* AlGa3P4 (P-43m), Fe on the Ga site, Δμ at the growth limit of lowest defect ΔH_f: ML-r2SCAN with HSE06 band edges (remark: further charges may be stable) formation energy (E_F = E_g/2) 1.4 eV
* In0.5Al0.5As/In0.6875Ga0.3125As0.75Sb0.25 heterojunction (substrate: GaSb(001)): ML-HSE06+SOC (remark: this method failed a lab check) VBO (first layer relative to the second layer) -0.3 eV
* ScZrCr (P4bm): ML-r2SCAN+rVV10 G 38 GPa
* Se48Si43Sb9 glass: an ML model of a learned potential ρ_mass 3.5 g/cc
* AgMgVO4 (Pnma), Ni on Mg's site: ML-r2SCAN with HSE06 band edges (remark: further charges may be stable) trap level E_t − E_v (+1/0) 0.5 eV
* BaCO3 (Pnma), (001) surface, from the bulk band edges: ML-HSE ionization potential 5.6 eV
* Ca3Mg2Te5 (P-4m2): ML-r2SCAN+U bulk modulus K 34 GPa
* GaO6Sc3 (R-3), N on the O site, Δμ at the growth limit of lowest defect ΔH_f: ML-r2SCAN with HSE06 band edges (remark: further charges may be stable) formation energy (E_F = E_g/2) 2.3 eV